Machine-learning estimates for real and hypothetical materials (not simulated directly):

We ran ML-r2SCAN with HSE06 band edges on a LaZn$_4$ contact on GaN(000$\bar{1}$) (remark: this method failed a lab check) and found that its electron Schottky barrier is 1.19 eV. When an Er$_5$Ga$_3$ contact on diamond(001) is calculated with ML-r2SCAN with HSE06 band edges (remark: this method failed a lab check; 4f levels left out), the electron Schottky barrier is 4.25 eV. We ran ML-r2SCAN with HSE06 band edges on a V$_3$Sb contact on Ga$_2$AsSb(110) (remark: this method failed a lab check) and found that its electron Schottky barrier is 0.16 eV. We ran ML-r2SCAN with HSE06 band edges on a Hf$_3$Si$_2$ contact on 4H-SiC(0001) (remark: this method failed a lab check) and found that its electron Schottky barrier is 0.94 eV.